Machine-learning estimates, not calculations

Crystal & Theory & Work of separation [J/m²] \\
\hline
Fm-3m Li2O(111) on F-43m GaN(110) & estimated r2SCAN+rVV10 & 0.91 \\
LiPd(0001) on Th(111) & estimated r2SCAN+rVV10 & 3.42 \\